Estimates only: a machine-learned model predicted what each named method would give, and no value below is a calculation or measurement. Some random noise has been added.

When the Au(111)/TiN(001) (rock salt structure) stack with Cr at a dose of 2.2e14 cm^-2 between the layers (remark: not checked against measurements) is treated with estimated r2SCAN, the interfacial work of separation is about 1.42 J/m2.
The estimated r2SCAN+rVV10 result for the relaxed work of separation (cost per unit area of detaching the film, with the impurity on the more favourable face) of tungsten carbide-type TaN(10-10) coated with TiN(001), with 7.1e14 atoms/cm² of C at the boundary (remark: this method has passed no lab check, and failed one on pairs that react) is about 1.1 J/m2.
With the estimated r2SCAN functional, the segregation energy (minimum dopant energy over interface sites minus its energy within the semiconductor) for Ir2Si on SiGe(001) with an extra Zn atom between lattice sites at the interface (remark: an idealized interface) works out to -2.2 eV.
For the Mo(110)/LaOCl(001) (matlockite structure) stack with 2.4 atoms/nm² of O between the layers (remark: not checked against measurements), estimated r2SCAN gives the relaxed separation work (lower of the values for leaving the impurity on the film or on the substrate) as 0.5 J/m².
Note on one Pt atom in place of a host Ga atom with the P_Ga substitutional defect as its nearest neighbour in Ga2O3 (remark: all defects neutral): pair binding energy with estimated HSE06 is 0.5 eV.
Q: What is the estimated r2SCAN work of separation after relaxation for the Cr(110)/Ta-ended tungsten carbide-type TaN(0001) junction incorporating N at a dose of 2.7e14 cm^-2 (remark: not checked against measurements)? A: 5.7 J/m².
For one C atom in place of a host Zn atom and Br on the S sublattice on neighbouring sites in ZnS, we find the estimated HSE06 pair stabilization energy (energy saved by combining two neutral defects into a neutral complex) to be 1.6 eV.
In this work, the pairing energy (isolated neutral defects minus neutral pair, positive if bound) for a defect pair in AlN with Si at a site normally held by N next to substitutional Ag on the Al site at the estimated HSE06 level is 3.2 eV.
For Mn on the Si sublattice and the Sc_i defect on neighbouring sites in Si (Fd-3m), the association energy (energy released on pairing, with all species neutral) at the estimated HSE06 level of theory is about 2.6 eV.
In the estimated HSE06 description of a single Au interstitial directly beside a single Cu atom replacing Ge in SiGe, the binding energy (cost of moving the two defects far apart, all species neutral) is 1.4 eV.
If you need the defect-pair binding energy (all species neutral, positive for attraction) for a defect pair in SiGe with the As-on-Ge substitution next to one Na atom in an interstitial position, estimated HSE06 gives -0.1 eV.
Going by estimated r2SCAN, the work of separation after relaxation for the La(111)/rock salt-type HfC(001) interface with 10.5 atoms of O per square nanometre (remark: not checked against measurements) should be 1.6 J/m2.
Using estimated HSE06, we find that the complex binding energy (sum of the two neutral formation energies minus that of the neutral pair) for the H-on-Ge substitution and a single Ta interstitial in adjacent positions in the Ge (Fd-3m) lattice is 2.77 eV.
Here the work of adhesion (energy per area to part the interface into relaxed surfaces, leaving the impurity where the energy is lower) for Cu3Au(111) bonded to fluorite-type CaF2(111) with an amount of Zr equivalent to 0.56 ML in between (remark: not checked against measurements) is given by estimated r2SCAN as about 1.0 J/m².
System: the Te_S substitutional defect immediately neighbouring an extra Al atom between lattice sites in bulk 2H-MoS2; functional: estimated HSE06; pair stabilization energy (energy saved by combining two neutral defects into a neutral complex): -0.3 eV.
